Compound	Symmetry	Case	Functional	Remark	Result
C3H10Cl5Hg2N	P-1	-	ML-r²SCAN+rVV10	-	hole mass 5 m_e
amorphous SiO2–CaO–P2O5–TiO2 (68.8 mol% SiO2, 22.9 mol% CaO, 4.2 mol% P2O5, 4.2 mol% TiO2)	-	-	ML-r²SCAN+rVV10	a learned potential made the glass	Young's modulus 63 GPa
BaMgO4Sn	P4_322	(1 1 0) facet	ML-r2SCAN	-	ionization energy 4.8 eV
aluminum carbide	R-3c	C_i	ML-r²SCAN with HSE06 band edges	further charges may be stable	transition level above valence band (+1/0) 0.9 eV
Lu2O5Sn	Cmcm	Sn_i	ML-r²SCAN with HSE06 band edges	further charges may be stable	transition level above valence band (0/-1) 4.2 eV
Hf4K2Mo3O24Si3	C2	-	ML-HSE06	-	electronic permittivity 3.2
Sc2SiSe5	P-1	-	ML-r²SCAN+rVV10	-	mean electron effective mass 1.1 m_e
Mo2C/Ga2AsP(110) metal-semiconductor junction	-	-	ML-r2SCAN	-	interface energy 1.6 J/m²